Machine-learning estimates, not calculations

ML-predicted DFT-HSE06 gives a Pd-for-Si substitution neighboring Ni in an interstitial position in 3C-SiC (F-43m, cubic) (remark: shallow levels aren't counted) a (-/0) CTL above the VBM of 1.29 eV.
estimated DFT-HSE06 predicts that a Si-for-Hf substitution neighboring Co in an interstitial position in monoclinic HfO2 (remark: shallow levels aren't counted) has a (3-/2-) CTL below the CBM of 0.22 eV.
ML-predicted DFT-HSE06 gives a Ba-for-Ge substitution neighboring a La-for-Ge substitution in rutile GeO2 (remark: shallow levels aren't counted) a (+/2+) CTL above the VBM of 0.39 eV.
surrogate DFT-HSE06 gives a Lu-for-Al substitution neighboring a S-for-N substitution in w-AlN an association energy for (Lu_Al–S_N)^0 from Lu_Al^0 + S_N^0 (energy cost of separating the pair) of 0.21 eV.